These calculated values have been blurred a little, so none is exact

Formula	Space group	System	Theory	Remark	Result
diamond	-	arsenic substituting for carbon next to nitrogen in place of one carbon atom	approximate HSE06	-	binding energy of the neutral pair 2.43 eV
diamond cubic Si	Fd-3m	complex of one Sb atom in place of a host Si atom and one Sb atom in place of a host Si atom at nearest-neighbour separation	approximate HSE06	-	Fermi-level-dependent binding energy at mid-gap -0.58 eV
zinc-blende GaAs	F-43m	complex of a Cu_Ga substitution and an extra, interstitial lithium atom	approximate HSE06	-	binding energy (attraction positive) for Cu_Ga(-2) + Li_i(+1) → Cu_Ga–Li_i(-1) 0.65 eV
α-quartz SiO2	P3221	F_O-H_i pair	approximate HSE06	-	binding energy when E_F lies at the conduction band's bottom -0.23 eV
monoclinic HfO2	-	Sn occupying one Hf site with Ta on the Hf sublattice as its nearest neighbour	approximate HSE06	some electrons of Sn_Hf–Ta_Hf(-2) may be the host's own	binding energy (positive if they attract) (Sn_Hf(-2) + Ta_Hf(0) → Sn_Hf–Ta_Hf(-2)) 0.16 eV
wurtzite AlN	-	nearest-neighbor pair of C substituting for N and a Be atom occupying an Al site	approximate HSE06	-	binding energy (positive if they attract) (between neutral defects) 1.78 eV
corundum (Al2O3)	-	Y on the Al sublattice as a nearest neighbour of Hf occupying one Al site	approximate HSE06	-	neutral binding energy -0.07 eV
monoclinic ZrO2	P21/c	single H interstitial as a nearest neighbour of the F interstitial	approximate HSE06	F_i–H_i can rearrange into a lower defect; F_i can rearrange into a lower defect	fixed-charge binding energy for F_i(-1) + H_i(-1) → F_i–H_i(-2) 0.11 eV
β-Ga2O3	C2/m	Ca replacing a Ga atom paired with substitutional F on the O sublattice	approximate HSE06	-	binding energy (positive if they attract) (Ca_Ga(-1) + F_O(+1) → Ca_Ga–F_O(0)) 0.98 eV
sinoite (Si2N2O)	-	C at a N site next to substitutional P on the Si sublattice	approximate HSE06	-	binding energy (positive if they attract) (C_N(-1) + P_Si(-1) → C_N–P_Si(-2)) -0.27 eV
4H-SiC	-	arsenic in place of one silicon atom paired with germanium at a silicon site	approximate HSE06	-	binding energy (positive if they attract) (Fermi level at the valence band's top) -0.11 eV
hexagonal La2O3	P-3m1	one Y atom in place of a host La atom next to one N atom in place of a host O atom	approximate HSE06	-	binding energy (attraction positive) for N_O(0) + Y_La(0) → N_O–Y_La(0) -0.37 eV